Estimates from a network trained on simulations for materials that may not exist

* amorphous Ca0.92Hf0.08O1.08: ML-r²SCAN+rVV10 (remark: a learned potential made the glass) elastic modulus (E) 73 GPa
* amorphous Ga0.07Ge0.11Te0.66Se0.16: ML-r²SCAN+rVV10 (remark: a learned potential made the glass) elastic modulus (E) 19.9 GPa
* amorphous Ti0.11Te0.23S0.66: ML-r²SCAN+rVV10 (remark: a learned potential made the glass) elastic modulus (E) 18.1 GPa
* amorphous Te18Zn33S49: ML-r²SCAN+rVV10 (remark: a learned potential made the glass) elastic modulus (E) 33.6 GPa
* amorphous Cr0.77N0.23 (2.444 g/cm3): ML-r²SCAN+rVV10 (remark: a learned potential made the glass) elastic modulus (E) 185 GPa
* amorphous Ge0.19Sb0.53S0.28: ML-r²SCAN+rVV10 (remark: a learned potential made the glass) elastic modulus (E) 31.2 GPa
* amorphous Mg88Ti12 oxide: ML-r²SCAN+rVV10 (remark: a learned potential made the glass) elastic modulus (E) 123 GPa
* amorphous Ge0.12Te0.35Se0.53: ML-r²SCAN+rVV10 (remark: a learned potential made the glass) elastic modulus (E) 15.8 GPa
* amorphous Zn0.78Ga0.09Mg0.08W0.05O1.145: ML-r²SCAN+rVV10 (remark: a learned potential made the glass) elastic modulus (E) 91 GPa
* amorphous Ta0.57Ge0.43: ML-r²SCAN+rVV10 (remark: a learned potential made the glass) elastic modulus (E) 147 GPa
* amorphous SiLaAlOxNy (Si:La:Al = 56:39:5, O:N = 44:56): ML-r²SCAN+rVV10 (remark: a learned potential made the glass) elastic modulus (E) 113 GPa
* amorphous Zr0.48Nb0.3Al0.12Ta0.1O2.14: ML-r²SCAN+rVV10 (remark: a learned potential made the glass) elastic modulus (E) 113 GPa